Q: What does ML-r2SCAN+rVV10 give for monolayer phosphorene in contact with Pt3Sn(111)?
A: The unrelaxed work of separation is 2.09 J/m².

Task: estimate the ML-r2SCAN+rVV10 result for monolayer arsenene in contact with NbN(100).
Answer: unrelaxed work of separation 1.36 J/m²

Q: What does ML-r2SCAN+rVV10 give for monolayer SnO on Mo(110)?
A: The unrelaxed work of separation is 1.73 J/m².

Q: What does ML-r2SCAN+rVV10 give for monolayer WSSe (Se side down) in contact with Pd(111)?
A: The unrelaxed work of separation is 1.16 J/m².

Q: What does ML-r2SCAN+rVV10 give for monolayer SnS2 on Zn(0001)?
A: The unrelaxed work of separation is 0.52 J/m².

Task: estimate the ML-r2SCAN+rVV10 result for monolayer arsenene in contact with Mg(0001).
Answer: unrelaxed work of separation 0.47 J/m²

Task: estimate the ML-r2SCAN+rVV10 result for monolayer WS2 in contact with MoSi2(110).
Answer: unrelaxed work of separation 0.65 J/m²

Task: estimate the ML-r2SCAN+rVV10 result for monolayer MoSSe (Se side down) on Mo(111).
Answer: unrelaxed work of separation 1.58 J/m²

Q: What does ML-r2SCAN+rVV10 give for monolayer h-BN in contact with Mo(110)?
A: The unrelaxed work of separation is 1.35 J/m².

Task: estimate the ML-r2SCAN+rVV10 result for monolayer MoSSe (S side down) in contact with Ir(111).
Answer: unrelaxed work of separation 1.41 J/m²

Task: estimate the ML-r2SCAN+rVV10 result for monolayer α-In2Se3 (octahedral In down) on Pd(100).
Answer: unrelaxed work of separation 2.12 J/m²

Task: estimate the ML-r2SCAN+rVV10 result for monolayer HfSe2 on ZrSiS.
Answer: unrelaxed work of separation 0.27 J/m²